Estimated by a model fitted to DFT

1. Fm-3m Cu(111) on Im-3m Ra(110): ML-r2SCAN+rVV10 work of separation 1.77 J/m^2
2. R-3 Mo3Te4(01-12) on P4/mmm MnPt(001): ML-r2SCAN+rVV10 work of separation 1.74 J/m^2
3. Pm-3n Mo3Ga(111) on P63/mmc Sm(0001): ML-r2SCAN+rVV10 work of separation 3.63 J/m^2
4. Fm-3m NdSe(100) on Im-3m Ir3Ge7(100): ML-r2SCAN+rVV10 work of separation 1.76 J/m^2
5. VH2(111)/TiGe2(111): ML-r2SCAN+rVV10 work of separation 1.77 J/m^2
6. Ni3B(010)/CuAlSe2(101): ML-r2SCAN+rVV10 (remark: this method failed a lab check: work of separation) work of separation 2.41 J/m^2
7. P-62m Pt2Ge(11-21) on F-43m HoNiSb(110): ML-r2SCAN+rVV10 (remark: this method failed a lab check: work of separation) work of separation 2.45 J/m^2
8. R-3m KSmS2(0001) on P63/mmc GaS(0001): ML-r2SCAN+rVV10 work of separation 0.2 J/m^2
9. Ti5Al2C3(0001)/GdAlO3(100): ML-r2SCAN+rVV10 (remark: this method failed a lab check: work of separation) work of separation 2.58 J/m^2
10. P63/mmc Mo2GaC(10-12) on I4/mcm V5Si3(100): ML-r2SCAN+rVV10 work of separation 4.16 J/m^2
11. monoclinic MoO2(100)/Ni2Ge(001): ML-r2SCAN+rVV10 work of separation 1.94 J/m^2
12. Sr(0001)/Sr4As2O(101): ML-r2SCAN+rVV10 (remark: this method failed a lab check: work of separation) work of separation 0.66 J/m^2
13. AlB2-type YSi2(10-10)/SrMg(100): ML-r2SCAN+rVV10 work of separation 1.79 J/m^2
14. ZrW2(111)/YPtSb(110): ML-r2SCAN+rVV10 (remark: this method failed a lab check: work of separation) work of separation 3.1 J/m^2
15. Cr3Si(111)/DyH2(111): ML-r2SCAN+rVV10 work of separation 3.07 J/m^2
16. Hf(10-10)/SrO2(001): ML-r2SCAN+rVV10 (remark: this method failed a lab check: work of separation) work of separation 7.93 J/m^2
17. Zr5Ge3(0001)/Pt(111): ML-r2SCAN+rVV10 work of separation 4.7 J/m^2
18. YNi2(100)/orthorhombic BiVO4(010): ML-r2SCAN+rVV10 (remark: this method failed a lab check: work of separation) work of separation 2.09 J/m^2
19. PtGe(001)/Na(100): ML-r2SCAN+rVV10 work of separation 1.49 J/m^2
20. Pt2Si3(0001)/rhombohedral GeTe(11-20): ML-r2SCAN+rVV10 (remark: this method failed a lab check: work of separation) work of separation 1.42 J/m^2
21. CuAu3(110)/Na(111): ML-r2SCAN+rVV10 work of separation 1.87 J/m^2
22. I41md NbP(103) on Pnma ZrPtGe(001): ML-r2SCAN+rVV10 work of separation 2.84 J/m^2
23. Fm-3m ZrO2(110) on P-3m1 SrMg2N2(0001): ML-r2SCAN+rVV10 work of separation 1.7 J/m^2
24. Y4C5(110)/Co2Si(100): ML-r2SCAN+rVV10 work of separation 3.42 J/m^2